Output of a DFT surrogate (not calculations):

ML-r2SCAN meta-GGA run on orthorhombic TmLaSc2O6 (Pmc21, no. 26) finished: bulk modulus K = 172 GPa
ML-r2SCAN meta-GGA run on amorphous Ni88Y12 oxide (remark: a learned potential made the glass) finished: DC dielectric constant = 13.6
ML-r²SCAN with HSE06 band edges run on rhombohedral Ca2BiSbO6 (R-3, no. 148), Bi_Ca (remark: further charges may be stable) finished: (+1/0) thermodynamic transition level above the valence band edge = 2.71 eV
ML-r2SCAN meta-GGA run on Sc (I4/mmm), dilute Mo solute finished: dissolution energy from the elemental solute = 0.86 eV
ML-r2SCAN meta-GGA run on hexagonal SrZrAs2(21-30) slab (P63/mmc, no. 194) finished: ΔE_N* (r2SCAN) = 0.27 eV
ML-r²SCAN with HSE06's shift run on a-Ge–Sb–Se (25 at.% Ge, 8 at.% Sb and 67 at.% Se) (remark: a learned potential made the glass; this method failed a lab check) finished: predicted Tauc bandgap E_g = 1.67 eV
ML-RPBE run on orthorhombic AgCo2O4(001) slab (Imma, no. 74) finished: nitrogen adsorption energy calculated with the RPBE functional = 1.70 eV
ML-r2SCAN meta-GGA run on monoclinic RbVO2(SO4)·3H2O(001) slab (P21, no. 4), from the bulk band edges finished: VBM depth below vacuum = 7.36 eV
ML-BEEF-vdW, on RPBE's structures run on trigonal IrAu7Bi2Sb6(10-10) slab (P-3m1, no. 164) finished: energy of adsorption E_ad of sulfur at the BEEF-vdW level = -0.34 eV
ML-r2SCAN meta-GGA run on Ta3Re/amorphous silica interface (remark: a learned potential made the glass) finished: work of separation W_sep without relaxation = 2.50 J/m²
ML-r²SCAN with HSE06 band edges run on Sn4As3/SiGe(110) Schottky junction (remark: this method failed a lab check) finished: φ_Bn = 0.74 eV
ML-r2SCAN meta-GGA run on orthorhombic CaMg3Au2(010) slab (Pmc21, no. 26) finished: WF = 3.41 eV
ML-HSE06 hybrid DFT run on Ca2GaNbO6 (P-3m1) finished: predicted band gap E_g = 4.18 eV
an ML model of the study of a defect (r²SCAN+rVV10, against HSE06's band edges) run on rhombohedral Bi2As4Se3S6 (R-3m, no. 166), C_As (remark: further charges may be stable) finished: defect formation energy (DFE) with E_F at the center of the band gap, under defect-favoring growth conditions = 2.39 eV
ML-r2SCAN meta-GGA run on hexagonal SrRh6Si4(10-12) slab (P-6m2, no. 187) finished: γ_surf = 1.87 J/m²
ML-r2SCAN meta-GGA run on monoclinic Cr20Ge13 (C2, no. 5) finished: G = 68 GPa